Estimates from a network trained on simulations for possibly hypothetical materials (not calculations)

Task: estimate the ML-r2SCAN result for Ag3Bi7Se12 (silver bismuth selenide) [C2/m, No. 12].
Answer: cohesive energy with SOC 2.6 eV/atom

Task: estimate the ML-r2SCAN result for HfPu3C2 (hafnium plutonium carbide) [P-3m1, No. 164].
Answer: cohesive energy with SOC 5.4 eV/atom